SrTl₃In₄Pt₂ (space group C2/m) by ML-r2SCAN -> elastic constant C12 42 GPa
Zr3Cr2In6 (space group Pmmn) by ML-r2SCAN -> elastic constant C12 52 GPa
Co₈Ag₁₅Ru₁₂ (space group P2/c) by ML-r2SCAN -> elastic constant C12 108 GPa
Mg3Ta3InSn2 (space group Amm2) by ML-r2SCAN -> elastic constant C12 73 GPa
TaRuSiN (space group P4/nmm) by ML-r2SCAN -> elastic constant C12 217 GPa
C24H40Ag2O4 (space group P2221) by ML-r²SCAN+rVV10 -> elastic constant C12 9 GPa
Ti2Ir2PdCuAl2 (space group P-4m2) by ML-r2SCAN -> elastic constant C12 101 GPa
La₂ScAs₂ (space group P4/mbm) by ML-r2SCAN -> elastic constant C12 46 GPa
NH4V(HAsO3)2 (space group Cmc21) by ML-r²SCAN+U+rVV10 -> elastic constant C12 27 GPa
Rb2C2O4 (space group P21/c) by ML-r2SCAN -> elastic constant C12 19 GPa
SrNiMg₁₄O₁₆ (space group Pmmm) by ML-r2SCAN -> elastic constant C12 89 GPa
BaCa4O5 (space group C2/m) by ML-r2SCAN -> elastic constant C12 62 GPa
MnInAsF₆ (space group C2) by ML-r²SCAN+U -> elastic constant C12 28 GPa
Y₄Pt₃Ag (space group Pmm2) by ML-r2SCAN -> elastic constant C12 87 GPa
Ca₂RhTaO₆ (space group Fm-3m) by ML-r2SCAN -> elastic constant C12 101 GPa
Ni₃Si₂ (space group Cmcm) by ML-r2SCAN -> elastic constant C12 159 GPa
Sr2ScAu4Ga3 (space group P-4m2) by ML-r2SCAN -> elastic constant C12 49 GPa
Zr₃Ni₈Ga (space group R3m) by ML-r2SCAN -> elastic constant C12 135 GPa
BaPd₆Bi₂ (space group P4/mmm) by ML-r2SCAN -> elastic constant C12 49 GPa
Mn₉Zn₁₀Cd₅Br₄₈ (space group Cm) by ML-r²SCAN+U -> elastic constant C12 14 GPa
Sn₈SeS₇ (space group Pm-3m) by ML-r2SCAN -> elastic constant C12 27 GPa
PdCuAu₄In₂ (space group R-3m) by ML-r2SCAN -> elastic constant C12 125 GPa
MgRuRhAs₂ (space group I-4m2) by ML-r2SCAN -> elastic constant C12 117 GPa
Sc₂Cu₂Al₃ (space group C2/m) by ML-r2SCAN -> elastic constant C12 65 GPa
ErAl₂Si₁₂Ge₂ (space group Cmcm) by ML-r2SCAN -> elastic constant C12 49 GPa
Y₃Zn₃CoAu₂ (space group P-62m) by ML-r2SCAN -> elastic constant C12 69 GPa
BaCu₄Sn₂ (space group I4/mcm) by ML-r2SCAN -> elastic constant C12 51 GPa
Hf4Ru5In (space group P4/mmm) by ML-r2SCAN -> elastic constant C12 116 GPa
EuNbO₃ (space group Pnma) by ML-r2SCAN -> elastic constant C12 118 GPa
RuRh₇As₄ (space group P-43m) by ML-r2SCAN -> elastic constant C12 156 GPa
SmLaAs₂ (space group R-3m) by ML-r2SCAN -> elastic constant C12 36 GPa
Sc₂Ni₂Zn (space group Immm) by ML-r2SCAN -> elastic constant C12 98 GPa